ML-r2SCAN+rVV10 predicts that paired Ge-on-Ag and Ag-on-Ge antisites in Ag₃Ge₅As₆ [I-43m, No. 217] (charge: 0) has a ΔE for site exchange of a nearby atom pair of 1.27 eV.

ML-r2SCAN meta-GGA predicts that paired Ga-on-Y and Y-on-Ga antisites in Y₄Pd₂Ga₅ [P2/m, No. 10] (charge: 0) has a ΔE for site exchange of a nearby atom pair of 2.02 eV.

ML-r2SCAN meta-GGA gives paired Al-on-In and In-on-Al antisites in Mg₃Al₃In₃P₈ [P2₁, No. 4] (charge: 0) a ΔE for site exchange of a nearby atom pair of -0.08 eV.

ML-r2SCAN meta-GGA gives paired As-on-Rh and Rh-on-As antisites in RuRh₇As₄ [P-43m, No. 215] (charge: 0) a ΔE for site exchange of a nearby atom pair of 3.20 eV.

ML-r2SCAN+rVV10 predicts that paired Y-on-S and S-on-Y antisites in Ba₄Y₃InS₁₀ [P-3m1, No. 164] (charge: 0) has a ΔE for site exchange of a nearby atom pair of 6.88 eV.

ML-r2SCAN meta-GGA predicts that paired Au-on-Sn and Sn-on-Au antisites in AuSnAs [C2, No. 5] (charge: 0) has a ΔE for site exchange of a nearby atom pair of 1.16 eV.

ML-r2SCAN meta-GGA predicts that paired Eu-on-Li and Li-on-Eu antisites in Li₄EuN₂ [I4₁/amd, No. 141] (charge: 0) has a ΔE for site exchange of a nearby atom pair of 1.93 eV.

ML-r2SCAN+rVV10 gives paired Ge-on-Te and Te-on-Ge antisites in ordered GeTe₀.₂₅S₀.₇₅ [R3m, No. 160] (charge: 0) a ΔE for site exchange of a nearby atom pair of 1.20 eV.

ML-r2SCAN meta-GGA gives Al and V on each other's sites in Mn2VAl [Fm-3m] (charge: 0) a ΔE for site exchange of a nearby atom pair of 0.18 eV.

ML-r2SCAN meta-GGA predicts that paired As-on-Zn and Zn-on-As antisites in Mg₃ZnAs₂SeO₈ [P-1, No. 2] (charge: 0) has a ΔE for site exchange of a nearby atom pair of 2.96 eV.

ML-r2SCAN meta-GGA predicts that paired Ba-on-Sr and Sr-on-Ba antisites in Ba₂SrCaHf₂C₂O₁₂ [P4/mmm, No. 123] (charge: 0) has a ΔE for site exchange of a nearby atom pair of 0.02 eV.

ML-r2SCAN meta-GGA predicts that paired Ti-on-Ni and Ni-on-Ti antisites in TiNi₅ [F-43m, No. 216] (charge: 0) has a ΔE for site exchange of a nearby atom pair of 1.07 eV.

ML-r2SCAN meta-GGA predicts that paired Ni-on-V and V-on-Ni antisites in VNi₆Zn₅ [Cmmm, No. 65] (charge: 0) has a ΔE for site exchange of a nearby atom pair of 0.33 eV.

ML-r2SCAN meta-GGA gives paired V-on-Sc and Sc-on-V antisites in ScAl₂₃V₂O₁₃ [P2₁/c, No. 14] (charge: 0) a ΔE for site exchange of a nearby atom pair of 1.39 eV.

ML-r2SCAN+U gives paired Th-on-Pb and Pb-on-Th antisites in Pb₂ThO₄ [P4/nmm, No. 129] (charge: 0) a ΔE for site exchange of a nearby atom pair of 1.75 eV.

ML-r2SCAN meta-GGA predicts that Li and Sb on each other's sites in BaLi4Sb2 [R-3m] (charge: 0) has a ΔE for site exchange of a nearby atom pair of 3.49 eV.

ML-r2SCAN+rVV10 gives paired Hf-on-Se and Se-on-Hf antisites in Nd₆Hf₂Ga₃Se₄ [P3, No. 143] (charge: 0) a ΔE for site exchange of a nearby atom pair of 3.46 eV.

ML-r2SCAN meta-GGA gives paired Sb-on-Pd and Pd-on-Sb antisites in Ba₃Pd₄Sb₄ [Immm, No. 71] (charge: 0) a ΔE for site exchange of a nearby atom pair of 1.19 eV.

ML-r2SCAN meta-GGA predicts that Sr and Ba on each other's sites in BaSrZr2O6 [I4mm] (charge: 0) has a ΔE for site exchange of a nearby atom pair of 0.04 eV.

ML-r2SCAN+rVV10 predicts that paired Ag-on-S and S-on-Ag antisites in Ba₄Ag₄Si₂S₉ [Pbam, No. 55] (charge: 0) has a ΔE for site exchange of a nearby atom pair of 2.72 eV.

ML-r2SCAN meta-GGA predicts that paired Cu-on-Mg and Mg-on-Cu antisites in CaMg₂CuNi₅Ge₅ [P-3m1, No. 164] (charge: 0) has a ΔE for site exchange of a nearby atom pair of 0.68 eV.

ML-r2SCAN meta-GGA gives V and Cu on each other's sites in V6Cu9Ir8Pd4 [C2/m] (charge: 0) a ΔE for site exchange of a nearby atom pair of 0.29 eV.

ML-r2SCAN meta-GGA predicts that paired Pb-on-Zn and Zn-on-Pb antisites in PbZnHf₂O₆ [C2/c, No. 15] (charge: 0) has a ΔE for site exchange of a nearby atom pair of 1.40 eV.

ML-r2SCAN meta-GGA predicts that paired V-on-Sn and Sn-on-V antisites in VSn [Pnma, No. 62] (charge: 0) has a ΔE for site exchange of a nearby atom pair of 2.05 eV.

ML-r2SCAN meta-GGA predicts that paired Ta-on-Se and Se-on-Ta antisites in Ta₅Se₄ [I4/m, No. 87] (charge: 0) has a ΔE for site exchange of a nearby atom pair of 4.12 eV.

ML-r2SCAN meta-GGA gives Cd and Ag on each other's sites in Sc6Al2Cd15In3Ag9 [R3m] (charge: 0) a ΔE for site exchange of a nearby atom pair of -0.17 eV.

ML-r2SCAN meta-GGA gives Ag and Si on each other's sites in Zr3Ag4Si2 [P-62m] (charge: 0) a ΔE for site exchange of a nearby atom pair of 1.06 eV.

ML-r2SCAN meta-GGA gives paired La-on-Ti and Ti-on-La antisites in La₂Ti₂O₇ [Fd-3m, No. 227] (charge: 0) a ΔE for site exchange of a nearby atom pair of 2.90 eV.

ML-r2SCAN meta-GGA predicts that paired Sr-on-Y and Y-on-Sr antisites in CaFe2O4-type SrY₂O₄ (charge: 0) has a ΔE for site exchange of a nearby atom pair of 1.39 eV.

ML-r2SCAN meta-GGA gives paired Li-on-Ge and Ge-on-Li antisites in Li₂Ge [Cmcm, No. 63] (charge: 0) a ΔE for site exchange of a nearby atom pair of 1.18 eV.

ML-r2SCAN meta-GGA gives paired Ag-on-Br and Br-on-Ag antisites in Br₂Ag [I4/mmm, No. 139] (charge: 0) a ΔE for site exchange of a nearby atom pair of 1.39 eV.

ML-r2SCAN meta-GGA predicts that Ir and Nb on each other's sites in Nb3Ir [Pm-3n] (charge: 0) has a ΔE for site exchange of a nearby atom pair of 1.60 eV.